Output of a DFT surrogate for materials that may not exist.

ML-r2SCAN meta-GGA run on Hf3Ir3SiP2 (space group Cmmm) finished: energy of formation = -1.15 eV per atom
ML-r2SCAN meta-GGA run on HgZn2Te3 (22-1) surface (space group Cc) finished: surface energy = 0.27 J/m²
ML-HSE06 hybrid DFT run on Ag2TeO4 (space group Fd-3m), neutral vacant O site (Va_O), O-rich conditions finished: defect formation energy = 0.90 eV
ML-HSE06 hybrid DFT run on BiB3O6 (space group C2) (remark: without LO-TO splitting) finished: top optical phonon = 1499 cm⁻¹
ML-r2SCAN meta-GGA run on Ba24TiSi7O40 (space group I-4m2) finished: static permittivity = 21.6
ML-r2SCAN+rVV10 with HSE06 band edges run on P6_322 BaAl2O4 (0001) covered by I4/mmm TiAl3 (001) (remark: this method failed a lab check) finished: electron barrier = 1.15 eV
ML-r2SCAN+rVV10 run on AgMg (110)/Ta2Si (112) (CuAl2 type) interface (remark: this method failed a lab check) finished: work of separation = 2.53 J/m²
ML-r2SCAN meta-GGA run on YAlO3 (space group P6_3cm), neutral vacant Y site (Va_Y), Y-rich conditions finished: defect formation energy = 14.68 eV
ML-r2SCAN+U run on KFe(SeO3)2 (space group R-3) finished: shear modulus = 23.5 GPa
ML-r2SCAN+rVV10 run on BaSrPBr (space group R3m) finished: mean electron mass = 0.46 electron masses
ML-r2SCAN+rVV10 run on Na2TeSeCl2 (space group C2/m) finished: energy of formation = -1.31 eV per atom
ML-r2SCAN meta-GGA run on melt-quenched amorphous MoN (atomic ratio Mo:N = 51:49) (remark: a learned potential made the glass; the modulus is about 15% above a fully relaxed glass's) finished: Young's modulus = 190 GPa